Surrogate-model predictions

compound & space group & system & functional & remark & result \\
\hline
cubic C & Fd-3m, cubic & Cl_C–P_C pair & ML-hybrid DFT (HSE06) & shallow levels aren't counted & (-/0) CTL above the VBM 3.36 eV \\
Si2N2O & Cmc21 & N on O's site next to a vacancy of Si & estimated hybrid DFT (HSE06) & shallow levels aren't counted & (5-/4-) CTL above the VBM 5.34 eV \\
zinc-blende ZnS & F-43m & La on Zn's site next to interstitial C & ML-hybrid DFT (HSE06) & shallow levels aren't counted & (-/0) CTL above the VBM 2.17 eV \\
beta-Ga2O3 & C2/m, monoclinic & C_i–Fe_i pair & surrogate hybrid DFT (HSE06) & shallow levels aren't counted & (+/2+) CTL above the VBM 2.89 eV \\
hexagonal La2O3 & P-3m1 & C on La's site next to interstitial Mn & surrogate hybrid DFT (HSE06) & shallow levels aren't counted & (5+/6+) CTL above the VBM 0.96 eV \\
2H-WS2 & P6_3/mmc, hexagonal & Ti_W–Mn_i pair & surrogate hybrid DFT (HSE06) & shallow levels aren't counted & (0/+) CTL above the VBM 0.04 eV \\
HfSiO4 & I41/amd & P on Hf's site next to Zn on Si's site & estimated hybrid DFT (HSE06) & shallow levels aren't counted & (5-/3-) CTL above the VBM 6.62 eV \\
monoclinic HfO2 & P2_1/c, monoclinic & W_Hf–Na_i pair & estimated hybrid DFT (HSE06) & shallow levels aren't counted & (2+/3+) CTL above the VBM 2.62 eV \\
tetragonal SnO & - & Cd_Sn–Na_Sn pair & ML-estimated hybrid DFT (HSE06) & shallow levels aren't counted & (-/0) CTL above the VBM 0.13 eV \\
monoclinic ZrO2 & - & La_Zr–W_Zr pair & surrogate hybrid DFT (HSE06) & shallow levels aren't counted & (-/0) CTL above the VBM 3.74 eV \\
zinc-blende GaAs & F-43m & Ag on Ga's site next to interstitial H & estimated hybrid DFT (HSE06) & shallow levels aren't counted & (-/0) CTL above the VBM 0.2 eV \\
ceria (CeO2) & Fm-3m & Ga on O's site next to Sc on Ce's site & estimated hybrid DFT (HSE06) & shallow levels aren't counted & (2+/4+) CTL above the VBM 1.81 eV \\
4H-SiC & P63mc & La on C's site next to Sb on C's site & ML-hybrid DFT (HSE06) & shallow levels aren't counted & (+/2+) CTL above the VBM 1.41 eV \\
α-quartz SiO2 & P3_221, trigonal & Zn_Si–Be_i pair & estimated hybrid DFT (HSE06) & shallow levels aren't counted & (0/+) CTL above the VBM 2.4 eV \\
bixbyite In2O3 & - & Cd_In–P_In pair & surrogate hybrid DFT (HSE06) & shallow levels aren't counted & (+/2+) CTL above the VBM 0.37 eV \\
monoclinic InGaZnO4 & P2/m, monoclinic & K_In–Na_Ga pair, an ordered alloy & estimated hybrid DFT (HSE06) & shallow levels aren't counted & (2-/-) CTL above the VBM 1.24 eV \\